Properties predicted by machine learning for possibly hypothetical materials:

[ML-r²SCAN+rVV10] two-layer NbRhTe4 slab (remark: this method failed a lab check): work of separation W_sep = 0.367 J/m2
[ML-r²SCAN+rVV10] two-layer Lu2SbZr2 slab (remark: this method failed a lab check): work of separation W_sep = 0.392 J/m2
[ML-r²SCAN+rVV10] two-layer Nb2NiS6 slab (remark: this method failed a lab check): work of separation W_sep = 0.340 J/m2
[ML-r²SCAN+rVV10] bilayer TiSe2 (remark: this method failed a lab check): work of separation W_sep = 0.329 J/m2
[ML-r²SCAN+rVV10] two-layer Ni2Te6I slab (remark: this method failed a lab check): work of separation W_sep = 0.450 J/m2
[ML-r²SCAN+rVV10] two-layer S5InI2 slab (remark: this method failed a lab check): work of separation W_sep = 0.236 J/m2
[ML-r²SCAN+rVV10] AcCl(OH)2 bilayer (space group No. 62) (remark: this method failed a lab check): work of separation W_sep = 0.653 J/m2
[ML-r²SCAN+rVV10] bilayer NbCl (remark: this method failed a lab check): work of separation W_sep = 0.280 J/m2
[ML-r²SCAN+rVV10] two-layer MgY2S4 slab (remark: this method failed a lab check): work of separation W_sep = 0.314 J/m2
[ML-r²SCAN+rVV10] two-layer FeI2 slab (remark: this method failed a lab check): work of separation W_sep = 0.216 J/m2
[ML-r²SCAN+rVV10] 2L V (remark: this method failed a lab check): work of separation W_sep = 0.400 J/m2
[ML-r²SCAN+rVV10] bilayer Ta2S (remark: this method failed a lab check): work of separation W_sep = 0.622 J/m2
[ML-r²SCAN+rVV10] two-layer TiSeTe slab (remark: this method failed a lab check): work of separation W_sep = 0.338 J/m2
[ML-r²SCAN+rVV10] two-layer Ge2Bi2Se5 slab (remark: this method failed a lab check): work of separation W_sep = 0.312 J/m2
[ML-r²SCAN+rVV10] two-layer CrPSe4 slab (remark: this method failed a lab check): work of separation W_sep = 0.266 J/m2
[ML-r²SCAN+rVV10] two-layer AlGeTe3 slab (remark: this method failed a lab check): work of separation W_sep = 0.249 J/m2
[ML-r²SCAN+rVV10] bilayer Sb2Te2S (remark: this method failed a lab check): work of separation W_sep = 0.309 J/m2
[ML-r²SCAN+rVV10] two-layer MnI4O12 slab (remark: this method failed a lab check): work of separation W_sep = 0.733 J/m2
[ML-r²SCAN+rVV10] two-layer NaSbO2 slab (remark: this method failed a lab check): work of separation W_sep = 0.317 J/m2
[ML-r²SCAN+rVV10] two-layer Ca(OH)2 slab (remark: this method failed a lab check): work of separation W_sep = 0.461 J/m2
[ML-r²SCAN+rVV10] two-layer WSe2 slab (remark: this method failed a lab check): work of separation W_sep = 0.350 J/m2
[ML-r²SCAN+rVV10] two-layer VNi2TeSe slab (remark: this method failed a lab check): work of separation W_sep = 0.389 J/m2
[ML-r²SCAN+rVV10] two-layer HfTeS4 slab (remark: this method failed a lab check): work of separation W_sep = 0.256 J/m2
[ML-r²SCAN+rVV10] two-layer BiTe3 slab (remark: this method failed a lab check): work of separation W_sep = 0.373 J/m2
[ML-r²SCAN+rVV10] bilayer VS2Cl2 (remark: this method failed a lab check): work of separation W_sep = 0.223 J/m2
[ML-r²SCAN+rVV10] bilayer Cl2S2Se (remark: this method failed a lab check): work of separation W_sep = 0.223 J/m2
[ML-r²SCAN+rVV10] two-layer FeCl2 slab (remark: this method failed a lab check): work of separation W_sep = 0.207 J/m2
[ML-r²SCAN+rVV10] bilayer NbSeTe (remark: this method failed a lab check): work of separation W_sep = 0.395 J/m2
[ML-r²SCAN+rVV10] two-layer NiCl2O8 slab (remark: this method failed a lab check): work of separation W_sep = 0.186 J/m2
[ML-r²SCAN+rVV10] two-layer PdCl3 slab (remark: this method failed a lab check): work of separation W_sep = 0.255 J/m2
[ML-r²SCAN+rVV10] bilayer BiOI (remark: this method failed a lab check): work of separation W_sep = 0.270 J/m2
[ML-r²SCAN+rVV10] two-layer NiSbS2F slab (remark: this method failed a lab check): work of separation W_sep = 0.416 J/m2